Estimates, from a fitted model

Columns: ML-estimated mean atomic volume [Å³]; ML-estimated bulk modulus [GPa]
KGaS2 is 24.9 31
Y4MnAl6Ge6 is 18.91 80
Ge0.05Sn0.95S is 24.4 34
Ag2VS2F3 is 17.09 31
ScBi3O10 is 13.69 100
K2NiH4 is 16.60 16
C8H3CrO2 is 12.23 18
Ca2.95Ba0.05GeN is 22.2 64
Ca3Mn2H2PdO9 is 10.86 110
La0.02Hf0.98Al is 19.02 120
Zn2P2H7CBr5O8 is 15.77 19
BTi6C6IO2 (space group P-1) is 12.01 130
CsNaAgF6 is 16.89 22
C4H16N4OSe3Sn is 11.61 12
Rb3Nb2I9 is 40.0 12
AlCdH8C4Cl4 is 15.09 10
V2Ag2PdS7 is 20.0 38
Rb0.15Cs0.85CuCl3 is 27.2 16
Ba7Lu6Al2O19 is 16.09 120
Zn4Pt7P is 14.55 200
BeAgTaO4 is 11.58 140
InAlO3 is 10.66 210
Dy3TbSe6 is 25.1 71
Ba1.98Sr0.02Si is 38.3 24
Ga6H6N5Cl is 12.87 49
K2CdAs2O7 is 15.22 52
PrCdAsO is 20.2 80
Ca0.3Sr0.7H6C2O7 is 10.09 27
CaZnBr4 is 30.8 19
FeO8SrTl2V2 is 15.54 67
Rb2MgSn4Mo2O14 is 15.06 90
Mg3V2S8 (space group P2/m) is 20.3 48